# Estimates from a network trained on simulations for real and hypothetical materials

Calculations on Imma Zn2SnO4(100) [spinel (110)] on C2/m CuNbO3(110) with ML-r2SCAN+rVV10 with HSE06 band edges yield a valence offset (film less substrate) of -1.32 eV.

With ML-r2SCAN+rVV10 with HSE06 band edges, we obtain for As₂Te₃(001) (C2/m)/SiO₂(011̄1) (P3₂21) a valence offset (film less substrate) of 3.98 eV.

Calculations on AlN(101̄0) (P6₃mc)/In₂O₃(110) (Ia3̄) with ML-r2SCAN+rVV10 with HSE06 band edges yield a valence offset (film less substrate) of 0.99 eV.

With ML-r2SCAN+rVV10 with HSE06 band edges, we obtain for ScVO₄(101) (I4₁/amd)/Ga₂AsP(112) (P4̄m2) [zincblende (110)], fit 3 a valence offset (film less substrate) of -3.22 eV.

Calculations on MoS₂(0001) (P6₃/mmc)/BaSiF₆(101̄0) (R3̄m) with ML-r2SCAN+rVV10 with HSE06 band edges yield a valence offset (film less substrate) of 4.78 eV.

With ML-r2SCAN+rVV10 with HSE06 band edges, we obtain for ScAlO₃(100) (Pnma)/Rb₂S(110) (Fm3̄m) a valence offset (film less substrate) of -1.95 eV.

Calculations on R-3c ZnCO3(10-14) on Pm-3m LaAlO3(110) with ML-r2SCAN+rVV10 with HSE06 band edges yield a valence offset (film less substrate) of -0.54 eV.

With ML-r2SCAN+rVV10 with HSE06 band edges, we obtain for I4/mcm SrS2(112) on Pm-3m RbAu(100) a valence offset (film less substrate) of -0.24 eV.